Surrogate-model predictions

crystal & functional & work of separation [J/m²] \\
\hline
ZrN(100) (Fm-3m) covered by Nb3Si(100) (P4_2/n) & ML-predicted r²SCAN+rVV10 & 2.69 \\